# Estimates from a network trained on simulations for possibly hypothetical materials

At the ML-r2SCAN level, the strontium lanthanum aluminum antimonide Sr₄LaAl₁₈Sb in Pmma shows an elastic constant (C44) of 36.5 GPa.

According to ML-r²SCAN shifted to the HSE06 gap with spin–orbit coupling, YbGa2Se4 in Cccm has a refractive index at 589 nm of 2.73.

According to ML-r2SCAN, Sr₃Mg₈UPd₄Au₁₆ in R3̄m has a sunlight absorbed by an opaque piece of 31.0 %.

At the ML-r2SCAN level, La₂W₂SbPO₂ in P4mm shows a sunlight absorbed by an opaque piece of 61.6 %.